Properties predicted by machine learning for known or invented materials (not simulated directly):

Calculations on Ga0.1875Al0.8125N/In0.125Al0.125Ga0.75N on a (0001) GaN substrate with ML-HSE06 + SOC (remark: this method failed a lab check) yield a CBO (In0.125Al0.125Ga0.75N relative to Al0.8125Ga0.1875N) of -1.2 eV.
With ML-r2SCAN+rVV10, we obtain for the (10-1) surface plane of LiNa2BO3 in #14 (from the bulk band edges) a valence band maximum below the vacuum level of 4.4 eV.